Properties predicted by machine learning for possibly hypothetical materials (not first-principles results).

According to ML-DFT-HSE06, Ba2Sr3NdAsO9 in P-1, No. 2 (remark: 4f levels left out) has a predicted energy band gap of 4.73 eV.
According to ML-r²SCAN+rVV10, Rh(110) (Fm-3m) on a SiC(110) (F-43m) substrate (remark: this method failed a lab check) has a work of separation per unit area of 3.94 J m-2.
At the ML-DFT-r2SCAN level, the ZrW2/InGaAs2(001) interface shows an interface energy of 0.17 J m-2.
According to ML-r²SCAN+rVV10 with HSE06 band edges, a film of Au(001) on SrMoO4(001) has an electron barrier height of 1.52 eV.
According to ML-DFT-r2SCAN, Zr4CTe4(110) surface in I4/m, No. 87 has a surface energy γ of 0.23 J m-2.
At the ML-DFT-r2SCAN level, Sc5Ru4Sn in P4/mmm, No. 123 shows a bulk modulus B of 127 GPa.
According to ML-DFT-r2SCAN, a-Al0.72Y0.17Si0.11O1.56 (remark: a learned potential made the glass) has a formation energy E_f of -3.23 eV/atom.
At the ML-r²SCAN+U level, a (001)-oriented surface of Ca2MnAl2Ge3O12(OH) in P2_1/m, No. 11 shows a surface energy γ of 1.15 J m-2.